Predictions of a model fitted to DFT for known or invented materials (not simulated directly)

ML-r2SCAN run on ordered Ba₀.₅Sr₀.₅MoO₄ in I-4m2 finished: low-frequency dielectric constant = 7.5
ML-r2SCAN+U run on W₃SO₁₂ in P1 finished: high-frequency dielectric constant = 5.05
ML-r2SCAN+U run on ZrVO₃ (zirconium vanadium oxide) in R-3 (remark: without LO-TO splitting) finished: highest optical phonon frequency at Γ = 634 cm⁻¹
ML-r2SCAN run on amorphous Zr54Hf41Te5 oxynitride with 17% N (remark: a learned potential made the glass) finished: low-frequency dielectric constant = 23.9
ML-r2SCAN+rVV10 with HSE06 band edges run on TiN(100) [Fm-3m]/6H SiC(0001)B (remark: this method failed a lab check) finished: barrier height ΦBn = 1.09 eV
ML-r2SCAN with HSE06 band edges run on LiCuO (lithium copper oxide) in I4/mmm, O-site C (C_O) (remark: further charges may be stable) finished: acceptor level (0/−1) above Ev = 1.34 eV
ML-r2SCAN run on Y₃Al₃Ga₁₀Co₃Si₅ in I4/mmm finished: shear modulus = 64 GPa
ML-r2SCAN+rVV10 run on Mo(100)/ML GeSe contact finished: work per unit area to rigidly separate the interface = 4.95 J m⁻²
ML-r2SCAN+rVV10 run on TbMg(110) [Pm-3m] on LaSn₃(110) [Pm-3m] (remark: this method failed a lab check) finished: ideal work of separation = 2.06 J m⁻²
ML-r2SCAN+rVV10 with HSE06 band edges run on SiC(100) [F-43m] with a CaO(100) [Fm-3m] overlayer, fit 2 finished: barrier height for holes going from the film to the substrate = -2.07 eV
ML-r2SCAN run on amorphous Si₀.₆₄P₀.₂₂Ba₀.₁₄O₁.₉₇ (remark: a learned potential made the glass) finished: low-frequency dielectric constant = 5.47
ML-r2SCAN with hybrid band edges run on film of a-Ta₀.₆Dy₀.₄Se₂.₁ on GaN (remark: a learned potential made the glass; this method failed a lab check; 4f levels left out) finished: barrier height for electrons going from the semiconductor to the insulator = 0.88 eV